monolayer ZrSe2 on Ta2Se by ML-r²SCAN+rVV10 → unrelaxed work of separation W_sep 0.4 J m⁻²
ML PtS2 on a 1T-TaS2 electrode by ML-r²SCAN+rVV10 → unrelaxed work of separation W_sep 0.3 J m⁻²
monolayer WSSe (Se side down) on Ta(100) by ML-r²SCAN+rVV10 → unrelaxed work of separation W_sep 1.4 J m⁻²
monolayer α-In2Se3 (tetrahedral In down) on Fe(100) by ML-r²SCAN+rVV10 → unrelaxed work of separation W_sep 4.3 J m⁻²
ML GaSe on an As(0001) electrode by ML-r²SCAN+rVV10 → unrelaxed work of separation W_sep 0.2 J m⁻²
ML MoTe2 on a Re(10-10) electrode by ML-r²SCAN+rVV10 → unrelaxed work of separation W_sep 1.6 J m⁻²
ML Bi2Te3 on a ZrC(100) electrode by ML-r²SCAN+rVV10 → unrelaxed work of separation W_sep 0.5 J m⁻²
ML PbI2 on a PdTe2 electrode by ML-r²SCAN+rVV10 → unrelaxed work of separation W_sep 0.2 J m⁻²
ML SnSe on an IrO2(110) electrode by ML-r²SCAN+rVV10 → unrelaxed work of separation W_sep 2.5 J m⁻²
ML SnS on a NiSi2(110) electrode by ML-r²SCAN+rVV10 → unrelaxed work of separation W_sep 0.6 J m⁻²
monolayer antimonene on Ga(010) by ML-r²SCAN+rVV10 → unrelaxed work of separation W_sep 1.0 J m⁻²
monolayer α-In2Se3 (tetrahedral In down) on RhTe2 by ML-r²SCAN+rVV10 → unrelaxed work of separation W_sep 0.3 J m⁻²
ML BiOBr on an Os(0001) electrode by ML-r²SCAN+rVV10 → unrelaxed work of separation W_sep 0.5 J m⁻²
ML HfS2 on a Ti2CCl2 electrode by ML-r²SCAN+rVV10 → unrelaxed work of separation W_sep 0.2 J m⁻²
monolayer PtSe2 on In(101) by ML-r²SCAN+rVV10 → unrelaxed work of separation W_sep 0.6 J m⁻²
monolayer GaTe on graphite by ML-r²SCAN+rVV10 → unrelaxed work of separation W_sep 0.3 J m⁻²